1. (11$\bar{2}$0)-oriented trigonal Mn$_{2}$TeS surface (space group #156): ML-r²SCAN+rVV10 ionization potential (IP) 5.37 eV